Estimated by a model fitted to DFT

Q: What does ML-estimated r2SCAN+rVV10 give for monoclinic TaSb₂(101̄) with a TiAl3-type NbGa₃(101) overlayer?
A: The work of separation is 2.4 J/m².

Task: estimate the ML-estimated r2SCAN+rVV10 result for pyrite-type PtAs₂(100) with a B2 NdZn(100) overlayer (remark: this method failed a lab check: work of separation).
Answer: work of separation 2.93 J/m²

Task: estimate the ML-estimated r2SCAN+rVV10 result for cubic SrTiO₃(110) with a cubic V₃Si(110) overlayer (remark: this method failed a lab check: work of separation).
Answer: work of separation 2.58 J/m²

Task: estimate the ML-estimated r2SCAN+rVV10 result for Pm-3m MgAg(110) on Cmcm CaTi2O4(010).
Answer: work of separation 1.68 J/m²

Q: What does ML-estimated r2SCAN+rVV10 give for cubic K₂PtCl₆(100) with a cubic ZrRu(100) overlayer (remark: this method failed a lab check: work of separation)?
A: The work of separation is 2.41 J/m².

Q: What does ML-estimated r2SCAN+rVV10 give for α-CaF₂(111) with an anti-K2NiF4-type Ca₄P₂O(001) overlayer?
A: The work of separation is 0.61 J/m².

Task: estimate the ML-estimated r2SCAN+rVV10 result for cubic CuBr(110) with an orthorhombic ScGe₂(021) overlayer (remark: this method failed a lab check: work of separation).
Answer: work of separation 1.16 J/m²

Q: What does ML-estimated r2SCAN+rVV10 give for orthorhombic InOF(011) with a body-centered cubic Li(100) overlayer (remark: this method failed a lab check: work of separation)?
A: The work of separation is 2.68 J/m².

Q: What does ML-estimated r2SCAN+rVV10 give for Pbcn W2C(101) on I-42d CdSnAs2(101) (remark: this method failed a lab check: work of separation)?
A: The work of separation is 2.8 J/m².

Task: estimate the ML-estimated r2SCAN+rVV10 result for P42/mnm TaO2(110) on Cmcm HfSi2(010).
Answer: work of separation 2.27 J/m²

Task: estimate the ML-estimated r2SCAN+rVV10 result for Pm-3m LuMg(111) on P63/mmc Ti2AlN(0001).
Answer: work of separation 2.84 J/m²

Task: estimate the ML-estimated r2SCAN+rVV10 result for trigonal SrMg₂N₂(0001) with a SiC(111)A (F4̄3m) overlayer.
Answer: work of separation 2.78 J/m²

Q: What does ML-estimated r2SCAN+rVV10 give for Pm-3m PrB6(111) on R-3m Ba3Nb2O8(0001) (remark: this method failed a lab check: work of separation)?
A: The work of separation is 0.77 J/m².

Q: What does ML-estimated r2SCAN+rVV10 give for the interface between Al(001) and ZnTiO₃(0001) (ilmenite structure) (remark: this method failed a lab check: a work of adhesion's change between two substrates)?
A: The work of separation is 1.06 J/m².

Q: What does ML-estimated r2SCAN+rVV10 give for P6/mmm TiB2(10-11) on I41/amd BaCu2O2(101) (remark: this method failed a lab check: work of separation)?
A: The work of separation is 1.29 J/m².

Task: estimate the ML-estimated r2SCAN+rVV10 result for R-3m PtTe(0001) on C2/m Lu2Si2O7(110) (remark: this method failed a lab check: work of separation).
Answer: work of separation 0.47 J/m²

Q: What does ML-estimated r2SCAN+rVV10 give for cubic TiW(111) [bcc (111)] with a hexagonal FeSn(0001) overlayer?
A: The work of separation is 4.13 J/m².

Task: estimate the ML-estimated r2SCAN+rVV10 result for orthorhombic Y₄C₅(110) with a hexagonal close-packed Os(0001) overlayer.
Answer: work of separation 3.03 J/m²

Q: What does ML-estimated r2SCAN+rVV10 give for cubic LuRh₂(111) with a B2 TmTl(111) overlayer?
A: The work of separation is 3.78 J/m².

Task: estimate the ML-estimated r2SCAN+rVV10 result for orthorhombic IrSi(011) with an orthorhombic Pd₇Se₄(100) overlayer.
Answer: work of separation 2.46 J/m²

Task: estimate the ML-estimated r2SCAN+rVV10 result for cubic MgS(100) with a 413 MAX phase AlTi₄N₃(0001) overlayer (remark: this method failed a lab check: work of separation).
Answer: work of separation 1.91 J/m²

Task: estimate the ML-estimated r2SCAN+rVV10 result for Fm-3m ThP(100) on Pnma Pt2Ge3(100).
Answer: work of separation 2.13 J/m²

Q: What does ML-estimated r2SCAN+rVV10 give for tetragonal CuInSe₂(110) with a hexagonal Re(0001) overlayer (remark: this method failed a lab check: work of separation)?
A: The work of separation is 2.04 J/m².

Q: What does ML-estimated r2SCAN+rVV10 give for orthorhombic MoGe₂(001) with a ζ-Fe2N-type W₂C(101) overlayer?
A: The work of separation is 4.57 J/m².

Q: What does ML-estimated r2SCAN+rVV10 give for MgCu2-type YPt₂(111) with a cubic Ir(110) overlayer?
A: The work of separation is 4.78 J/m².

Task: estimate the ML-estimated r2SCAN+rVV10 result for cubic InP(100) with a bct In(101) overlayer (remark: this method failed a lab check: work of separation).
Answer: work of separation 1.2 J/m²

Q: What does ML-estimated r2SCAN+rVV10 give for cubic Rb₃AuO(100) with a tetragonal BaSrTi₂O₆(110) [perovskite (100)] overlayer?
A: The work of separation is 0.81 J/m².

Task: estimate the ML-estimated r2SCAN+rVV10 result for orthorhombic perovskite YScO₃(100) with a rhombohedral NaLuS₂(101̄4) overlayer.
Answer: work of separation 1.13 J/m²

Task: estimate the ML-estimated r2SCAN+rVV10 result for wolframite-type ZnWO₄(110) with an oP₁₀-CrB₄(001) overlayer (remark: this method failed a lab check: work of separation).
Answer: work of separation 1.92 J/m²

Q: What does ML-estimated r2SCAN+rVV10 give for full-Heusler Co₂FeSi(111) with a cubic ScPt₃(100) overlayer?
A: The work of separation is 4.39 J/m².

Task: estimate the ML-estimated r2SCAN+rVV10 result for full-Heusler Co₂MnAl(111) with a hexagonal TiSe(101̄0) overlayer.
Answer: work of separation 2.72 J/m²

Q: What does ML-estimated r2SCAN+rVV10 give for scheelite-type CaWO₄(101) with a scheelite-type CaZnF₄(101) overlayer?
A: The work of separation is 1.75 J/m².